Estimates, from a fitted model

For each compound: ML-estimated χ [eV]; ML-estimated room-temperature thermal conductivity [W m⁻¹ K⁻¹]; ML-estimated forbidden gap [electron-volts]
CSH4N2Cl is 2.6, 1.5, 4.5
GeI1.6Cl0.4 is 3.5, 0.8, 2.5
Cs3K6Mn4F17 is -0.36, 1.4, 6.2
BrCl is 4.3, 1.2, 2.5
Rb0.04K0.96ZnSb (P6_3/mmc) is 2.2, 2.8, 1.1
H6GeI3NO is 3.3, 0.79, 2.3
CH6NGeF3 is 2.0, 1.2, 6.1
Ca7Ga2Co2P8 is 2.7, 2.2, 1.1